Machine-learning estimates for known or invented materials.

Within an ML model of the study of a defect (r²SCAN+rVV10, against HSE06's band edges), interstitial H in MgMo3S4 (P1) (remark: further charges may be stable) is found to have a defect formation enthalpy at mid-gap EF under the growth conditions most favourable to the defect of 1.54 eV.
Within ML-r2SCAN, the Mo3La/a-ZrO2 interface (remark: a learned potential made the glass; this method failed a lab check) is found to have a metal gate effective work function of 3.59 eV.
Within ML-r²SCAN+rVV10, CuZn(110) on Zr-ended SrZrO3(101) (orthorhombic perovskite structure) (remark: this method failed a lab check) is found to have a work of separation of 1.10 J/m².
Within ML-r²SCAN+rVV10, a neutral Ag vacancy in AgYTe2 (P-421m) (Ag-rich) is found to have a defect formation enthalpy ΔHf of 0.44 eV.